Machine-learning estimates, not calculations

Within ML-predicted r²SCAN+rVV10, Ir(001) in contact with CaTiO3(001) (remark: this method failed a lab check: a work of adhesion's change between two substrates) is found to have an interfacial work of separation of 1.54 J m-2.
Within ML-predicted r²SCAN+rVV10, Sn(110) grown on GaTe(20-1) (remark: this method failed a lab check: work of separation) is found to have an interfacial work of separation of 0.29 J m-2.
TiSb2(101) grown on Sn(100) was studied in ML-predicted r²SCAN+rVV10, where its interfacial work of separation equals 1.05 J m-2.
Within ML-predicted r²SCAN+rVV10, Bi2Ir2O7(110) grown on Sr2SnS4(100) (remark: this method failed a lab check: work of separation) is found to have an interfacial work of separation of 1.22 J m-2.
Cu2HgSiTe4(110) grown on Ge2As2Te5(0001) was studied in ML-predicted r²SCAN+rVV10, where its interfacial work of separation equals 0.33 J m-2.
Within ML-predicted r²SCAN+rVV10, R-3m RbNdSe2(10-14) on Pm-3m CsBr(110) is found to have an interfacial work of separation of 0.36 J m-2.
Within ML-predicted r²SCAN+rVV10, Fm-3m Ca(110) on R3m Ga3PO7(11-20) (remark: this method failed a lab check: work of separation) is found to have an interfacial work of separation of 3.42 J m-2.
Within ML-predicted r²SCAN+rVV10, P4/nmm LaOF(001) on Pnma BaH2(100) is found to have an interfacial work of separation of 1.16 J m-2.
Within ML-predicted r²SCAN+rVV10, CaZnF4(112) grown on hexagonal CdSe(10-10) is found to have an interfacial work of separation of 0.46 J m-2.
Within ML-predicted r²SCAN+rVV10, TiO(20-1) grown on RuAl(110) is found to have an interfacial work of separation of 3.32 J m-2.
Pb(001) on RhSi(001) (FeSi structure) was studied in ML-predicted r²SCAN+rVV10 (remark: this method has passed no lab check, and failed one on pairs that react), where its interfacial work of separation equals 1.44 J m-2.
Within ML-predicted r²SCAN+rVV10, P4/mmm PdHg(110) on I4/mmm Gd2BiO2(101) is found to have an interfacial work of separation of 1.12 J m-2.
TiGe2(111) grown on ZrRu(110) was studied in ML-predicted r²SCAN+rVV10, where its interfacial work of separation equals 3.08 J m-2.
RhF3(01-12) grown on HfO2(010) [Pbca] was studied in ML-predicted r²SCAN+rVV10, where its interfacial work of separation equals 2.41 J m-2.
Within ML-predicted r²SCAN+rVV10, TiB(210) grown on Ir2P(100) is found to have an interfacial work of separation of 5.73 J m-2.
Within ML-predicted r²SCAN+rVV10, P63/mmc Ta2AlC(0001) on Pm-3m HoHg(110) is found to have an interfacial work of separation of 3.3 J m-2.